# Surrogate-model predictions

junction between β-Al0.5In0.25Ga1.25O3 and β-Ga1.5Al0.5O3, coherently strained to (010)-oriented β-Al0.25Ga1.75O3 by an ML model of a dielectric-dependent hybrid + SOC (remark: this method failed a lab check) => hole barrier from the first layer into the second 0.0 eV